Surrogate-model predictions

At the ML-r2SCAN+rVV10 level, TaP(001) [I41md] with a Ti3AlN(110) [Pm-3m] overlayer shows a work of separation of 4.96 J/m^2.
At the ML-r2SCAN+rVV10 level, SrPd5(11-21) [P6/mmm] with an YPt2(111) [Fd-3m] overlayer shows a work of separation of 3.19 J/m^2.
According to ML-r2SCAN+rVV10, TaIr3(110) [Pm-3m] with a Co2B(211) [I4/mcm] overlayer has a work of separation of 4.82 J/m^2.
According to ML-r2SCAN+rVV10, YIr2(110) [Fd-3m] with a NiSb2(010) [Pnnm] overlayer has a work of separation of 2.84 J/m^2.
According to ML-r2SCAN+rVV10, BaSe(100) [Fm-3m] with a Co2MnAl(110) [Fm-3m] overlayer (remark: this method failed a lab check: work of separation) has a work of separation of 0.94 J/m^2.
According to ML-r2SCAN+rVV10, MgPd(100) [Pm-3m] with a Ti3InN(110) [Pm-3m] overlayer has a work of separation of 4.07 J/m^2.
According to ML-r2SCAN+rVV10, TeO3(0001) [R-3c] with a TiIr3(111) [Pm-3m] overlayer (remark: this method failed a lab check: work of separation) has a work of separation of 4.72 J/m^2.
At the ML-r2SCAN+rVV10 level, Ta2N(10-10) [P-31m] with a Nb5Si3(110) [I4/mcm] overlayer shows a work of separation of 4.99 J/m^2.
At the ML-r2SCAN+rVV10 level, K2Se3(110) [Cmc21] with a TiRu(111) [Pm-3m] overlayer (remark: this method failed a lab check: work of separation) shows a work of separation of 2.58 J/m^2.
At the ML-r2SCAN+rVV10 level, Rb2SnCl6(100) [Fm-3m] with a Nb3Al2C(100) [P4132] overlayer (remark: this method failed a lab check: work of separation) shows a work of separation of 0.7 J/m^2.
At the ML-r2SCAN+rVV10 level, InSe(0001) [P63/mmc] with a Nb3Ge(111) [Pm-3n] overlayer (remark: this method failed a lab check: work of separation) shows a work of separation of 2.04 J/m^2.
According to ML-r2SCAN+rVV10, NaO(0001) [P-62m] with a CaMg2N2(0001) [P-3m1] overlayer has a work of separation of 0.58 J/m^2.